Surrogate-model predictions

At the surrogate HSE06 level, Cu on Si's site next to Mg on C's site in 3C-SiC [F-43m] shows a binding energy for Cu_{Si}^-1 + Mg_{C}^+2 -> (Cu_{Si}–Mg_{C})^+1 (positive if bound) of 3.71 eV.

At the estimated HSE06 level, Na on Zr's site next to Nb on Zr's site in monoclinic ZrO2 [P21/c] shows a binding energy for Fermi energy at mid-gap (positive if bound) of 0.84 eV.

According to ML-predicted HSE06, the C–Sn complex (CN–SnSi) in beta-trisilicon tetranitride [P6_3/m] has a binding energy for neutral defects (positive if bound) of 0.16 eV.

According to surrogate HSE06, the Sc–Si complex (ScGa–SiGa) in zinc-blende gallium(III) arsenide [F-43m] has a binding energy for Fermi energy at the valence band edge (positive if bound) of 0.03 eV.

According to surrogate HSE06, the Mo–Li complex (Mo_{Ga}–Li_{i}) in β-gallia has a binding energy for Mo_{Ga}^+3 + Li_{i}^+1 -> (Mo_{Ga}–Li_{i})^+4 (positive if bound) of -1.01 eV.

At the ML-predicted HSE06 level, the La–Ta complex (LaIn–TaGa) in indium gallium zinc oxide (InGaZnO4) [P2/m] (ordered alloy structure) shows a binding energy for La_{In}^0 + Ta_{Ga}^+2 -> (La_{In}–Ta_{Ga})^+2 (positive if bound) of 0.15 eV.

At the estimated HSE06 level, the vacancy–Co complex (V_{Al}–Co_{i}) in w-aluminium nitride shows a binding energy for V_{Al}^0 + Co_{i}^+2 -> (V_{Al}–Co_{i})^+2 (positive if bound) of 3.35 eV.

At the estimated HSE06 level, the vacancy–N complex (V_{O}–N_{i}) in monoclinic hafnium dioxide [P2_1/c] shows a binding energy for V_{O}^+2 + N_{i}^-3 -> (V_{O}–N_{i})^-1 (positive if bound) of 3.81 eV.

At the surrogate HSE06 level, P on Ge's site next to interstitial Ni in diamond-cubic Ge [Fd-3m] shows a binding energy for P_{Ge}^+1 + Ni_{i}^0 -> (P_{Ge}–Ni_{i})^+1 (positive if bound) of 0.02 eV.

According to surrogate HSE06, Te on O's site next to Zn on Al's site in α-Al2O3 [R-3c] has a binding energy for Te_{O}^+3 + Zn_{Al}^+1 -> (Te_{O}–Zn_{Al})^+4 (positive if bound) of 2.54 eV.

According to ML-estimated HSE06, Ca on Ge's site next to Sr on Ge's site in alpha-quartz GeO2 [P3121] has a binding energy for Ca_{Ge}^-1 + Sr_{Ge}^-1 -> (Ca_{Ge}–Sr_{Ge})^-2 (positive if bound) of 1.33 eV.

At the ML-HSE06 level, the N–O complex (N_{i}–O_{i}) in α-quartz silicon dioxide shows a binding energy for neutral defects (positive if bound) of 2.68 eV.

According to estimated HSE06, the W–W complex (WSi–WSi) in zircon (ZrSiO4) has a binding energy for W_{Si}^0 + W_{Si}^0 -> (W_{Si}–W_{Si})^0 (positive if bound) of 0.59 eV.

According to ML-HSE06, the Ca–K complex (CaGa–KGa) in zinc-blende gallium(III) phosphide has a binding energy for Fermi energy at the conduction band edge (positive if bound) of -0.57 eV.

At the estimated HSE06 level, Mg on Sn's site next to Se on O's site in rutile SnO2 [P42/mnm] shows a binding energy for Fermi energy at the conduction band edge (positive if bound) of 0.42 eV.

At the ML-estimated HSE06 level, the S–Y complex (SO–YMg) in magnesia (MgO) [Fm-3m] shows a binding energy for S_{O}^+2 + Y_{Mg}^+1 -> (S_{O}–Y_{Mg})^+3 (positive if bound) of -0.72 eV.

At the estimated HSE06 level, the As–Cl complex (AsO–ClO) in wurtzite zinc(II) oxide [P6_3mc] shows a binding energy for As_{O}^-1 + Cl_{O}^+1 -> (As_{O}–Cl_{O})^0 (positive if bound) of 0.44 eV.

According to surrogate HSE06, the Ti–vacancy complex (TiIn–VP) in zinc-blende indium(III) phosphide has a binding energy for Ti_{In}^+1 + V_{P}^-1 -> (Ti_{In}–V_{P})^0 (positive if bound) of 0.59 eV.

At the ML-HSE06 level, the Be–vacancy complex (BeY–VY) in C-type yttrium(III) oxide shows a binding energy for Be_{Y}^-1 + V_{Y}^-1 -> (Be_{Y}–V_{Y})^-2 (positive if bound) of 1.01 eV.

According to ML-HSE06, Au on Si's site next to Au on Si's site in diamond cubic Si [Fd-3m] has a binding energy for Au_{Si}^-1 + Au_{Si}^0 -> (Au_{Si}–Au_{Si})^-1 (positive if bound) of 1.57 eV.

According to ML-predicted HSE06, the Cl–P complex (ClSb–PGa) in gallium(III) antimonide-I has a binding energy for Cl_{Sb}^+1 + P_{Ga}^0 -> (Cl_{Sb}–P_{Ga})^+1 (positive if bound) of 1.18 eV.

According to surrogate HSE06, the C–O complex (C_{In}–O_{i}) in bixbyite indium sesquioxide has a binding energy for C_{In}^+1 + O_{i}^-2 -> (C_{In}–O_{i})^-1 (positive if bound) of 2.11 eV.

At the surrogate HSE06 level, the In–Zr complex (In_{Hf}–Zr_{i}) in ordered Hf0.5Zr0.5O2 [Pc] (ordered alloy structure) shows a binding energy for In_{Hf}^-1 + Zr_{i}^-2 -> (In_{Hf}–Zr_{i})^-3 (positive if bound) of 0.39 eV.

At the estimated HSE06 level, the C–C complex (C_{i}–C_{i}) in wurtzite gallium(III) nitride [P6_3mc] shows a binding energy for neutral defects (positive if bound) of 2.86 eV.